Estimated by a model fitted to DFT

film of Lu(10-11) [P63/mmc] on LaOF(101) [P4/nmm]; ML-r2SCAN+rVV10 (remark: this method failed a lab check: work of separation); work of separation W_sep 1.4 J/m²
Cr(110) on CaMoO4(112) (scheelite structure); ML-r2SCAN+rVV10 (remark: this method failed a lab check: a work of adhesion's change between two substrates); work of separation W_sep 1.43 J/m²
film of Si(111) [Fd-3m] on AlTaO4(010) [Pbcn]; ML-r2SCAN+rVV10; work of separation W_sep 1.33 J/m²
film of Ag(100) [Fm-3m] on YSi(111) [Cmcm]; ML-r2SCAN+rVV10; work of separation W_sep 1.92 J/m²
Pm-3m Cu3Au(111) on P63/mmc Ti2AlN(0001); ML-r2SCAN+rVV10; work of separation W_sep 4.23 J/m²
Pnma TcP3(100) on P212121 ZnO2H2(001); ML-r2SCAN+rVV10; work of separation W_sep 1.25 J/m²
film of CrO2(100) [P42/mnm] on MgRh2O4(110) [Fd-3m]; ML-r2SCAN+rVV10 (remark: this method failed a lab check: work of separation); work of separation W_sep 2.84 J/m²
P6222 NbSi2(10-10) on Fm-3m RbBr(100); ML-r2SCAN+rVV10 (remark: this method failed a lab check: work of separation); work of separation W_sep 0.71 J/m²
film of HfO2(010) [Pbca] on Sr3SiO(010) [Pnma]; ML-r2SCAN+rVV10; work of separation W_sep 2.07 J/m²
film of TiAl(101) [P4/mmm] on CaSe(100) [Fm-3m]; ML-r2SCAN+rVV10 (remark: this method failed a lab check: work of separation); work of separation W_sep 0.89 J/m²
Im-3 IrP3(100) on Pm-3m CsPbCl3(100); ML-r2SCAN+rVV10; work of separation W_sep 0.38 J/m²
film of Pt(110) [Fm-3m] on ScNi2(110) [Fd-3m]; ML-r2SCAN+rVV10; work of separation W_sep 5.55 J/m²